Estimated by a model fitted to DFT

hexagonal Ho (10-11) on top of orthorhombic NiSi (111)
functional: ML-predicted r2SCAN+rVV10
ideal work of separation (W_sep): 3.6 J/m2

Pm-3m VTc(110) on Fm-3m Pb(111)
functional: ML-predicted r2SCAN+rVV10
ideal work of separation (W_sep): 2.5 J/m2

trigonal ZrTe2 (0001) on top of hexagonal LaZn5 (11-21)
functional: ML-predicted r2SCAN+rVV10
ideal work of separation (W_sep): 0.9 J/m2

cubic Pt (111) on top of hexagonal WC (11-20)
functional: ML-predicted r2SCAN+rVV10
ideal work of separation (W_sep): 5.3 J/m2